Output of a DFT surrogate for materials that may not exist (not simulated directly)

* ZrTiOs3Au5 (P4/mmm): ML-r2SCAN meta-GGA longitudinal elastic wave velocity (vl) 4.23 km/s
* Ag3In2AlSe6 (I-4): ML-r2SCAN meta-GGA largest frequency gap in the phonon band structure 109 cm-1
* amorphous Sn50Zn43Ge7 oxide: ML-r²SCAN with HSE06's shift (remark: a learned potential made the glass; this method failed a lab check) refractive index at a wavelength of 633 nm 2.048
* tetragonal BaAgTeF (P4/nmm), substitutional Pm impurity at the Ag site (PmAg), under the most favorable growth conditions for the defect: ML-r²SCAN+rVV10 with HSE06 band edges (remark: further charges may be stable) energy of formation for net charge +2 with the electron chemical potential at the VBM 1.33 eV
* orthorhombic AgInSe2, Ag self-interstitial (Ag_i): ML-HSE06 hybrid DFT (remark: further charges may be stable) donor ionization energy (+1/0) 0.00 eV
* tetragonal Ca2Mg2GeSi (P4mm), at T = 300 K: ML-r2SCAN meta-GGA c-axis phonon thermal conductivity kph 3.54 W m⁻¹ K⁻¹
* monoclinic ZnMn8Ge10O30 (C2/c): ML-r2SCAN meta-GGA energy gain of the FM state over the most stable alternative spin configuration -14 meV per magnetic atom
* triclinic Sr2LaScCu2Te4S2 (P-1): ML-r²SCAN+rVV10 elastic constant C33 81 GPa